Estimated by a model fitted to DFT

The magnesium–tungsten complex (Mg$_{\mathrm{Zr}}$–W$_{\mathrm{Zr}}$) in baddeleyite (ZrO$_{2}$) was studied in ML-estimated HSE06 (remark: shallow levels aren't counted), where its trap level E$_{t}$ − E$_{v}$ (-1/-2) equals 3.98 eV.

Within ML-HSE06, the aluminum–titanium complex (Al$_{\mathrm{C}}$–Ti$_{\mathrm{C}}$) in 4H-SiC (remark: shallow levels aren't counted) is found to have a trap level E$_{t}$ − E$_{v}$ (+3/+2) of 0.11 eV.

The silicon–copper complex (Si$_{\mathrm{O}}$–Cu$_{\mathrm{i}}$) in α-quartz SiO$_{2}$ was studied in ML-HSE06 (remark: shallow levels aren't counted), where its trap level E$_{t}$ − E$_{v}$ (+4/+3) equals 0.54 eV.

Lu on Hf's site next to Sr on Hf's site in HfO2 in Pca21 was studied in ML-HSE06 (remark: shallow levels aren't counted), where its trap level E$_{t}$ − E$_{v}$ (-1/-3) equals 1.45 eV.

B on N's site next to P on N's site in h-BN in P63/mmc was studied in ML-HSE06 (remark: shallow levels aren't counted), where its trap level E$_{t}$ − E$_{v}$ (+2/+1) equals 0.58 eV.

Within surrogate HSE06, the lithium–strontium complex (Li$_{\mathrm{Ga}}$–Sr$_{\mathrm{Ga}}$) in wurtzite GaN (remark: shallow levels aren't counted) is found to have a trap level E$_{t}$ − E$_{v}$ (+1/0) of 0.27 eV.

The yttrium–vacancy complex (Y$_{\mathrm{Zr}}$–V$_{\mathrm{Hf}}$) in ordered Hf$_{0.5}$Zr$_{0.5}$O$_{2}$ in Pc, monoclinic (chemically ordered alloy) was studied in ML-HSE06 (remark: shallow levels aren't counted), where its trap level E$_{t}$ − E$_{v}$ (-1/-2) equals 1.87 eV.

Within estimated HSE06, the phosphorus–cobalt complex (P$_{\mathrm{F}}$–Co$_{\mathrm{i}}$) in CaF$_{2}$ in Fm$\bar{3}$m, cubic (remark: shallow levels aren't counted) is found to have a trap level E$_{t}$ − E$_{v}$ (+5/+4) of 2.37 eV.